At the ML-r²SCAN+U level, Mn4Nb2O9 in P-3c1 shows a splitting between the top valence band and the next same-spin band of 0.002 eV.
At the ML-r²SCAN+U level, weberite-type Ag2NiAlF7 shows a splitting between the top valence band and the next same-spin band of 0.004 eV.
According to ML-r²SCAN+U, LiUGeO5 in Cmc21, #36 has a splitting between the top valence band and the next same-spin band of 0.719 eV.
According to ML-r2SCAN, K2FeSb2S6 in P21/c, #14 has a splitting between the top valence band and the next same-spin band of 0.002 eV.
At the ML-r²SCAN+U level, LiDyNiWO6 in P21, #4 shows a splitting between the top valence band and the next same-spin band of 0.004 eV.
At the ML-r2SCAN level, MgCuZnF6 in P-31c, #163 shows a splitting between the top valence band and the next same-spin band of 0.002 eV.
According to ML-r²SCAN+U, Sc2FeCrO6 in R3, #146 has a splitting between the top valence band and the next same-spin band of 0.038 eV.
According to ML-r²SCAN+U, MnFe4In5O15 in Cmcm, #63 has a splitting between the top valence band and the next same-spin band of 0.078 eV.
According to ML-r2SCAN, cubic Gd2Ge2O7 has a splitting between the top valence band and the next same-spin band of 0.000 eV.
According to ML-r2SCAN, Na2MnSnSe2S2 in C2, #5 has a splitting between the top valence band and the next same-spin band of 0.072 eV.
At the ML-r²SCAN+rVV10 level, LiGdTe2 in R-3m, #166 shows a splitting between the top valence band and the next same-spin band of 0.018 eV.
At the ML-r2SCAN level, La3Mn3N5 in P-1, #2 shows a splitting between the top valence band and the next same-spin band of 0.043 eV.
According to ML-r²SCAN+U, Mg3Fe3SbSi2O14 in P321 has a splitting between the top valence band and the next same-spin band of 0.012 eV.
According to ML-r²SCAN+U, BiMn2SnO6 in P1 has a splitting between the top valence band and the next same-spin band of 0.230 eV.
According to ML-r²SCAN+U, Cs2TlCeCl6 in Fm-3m, #225 has a splitting between the top valence band and the next same-spin band of 1.789 eV.
According to ML-r²SCAN+U, SrCu3Ge4O12 in Im-3, #204 has a splitting between the top valence band and the next same-spin band of 0.004 eV.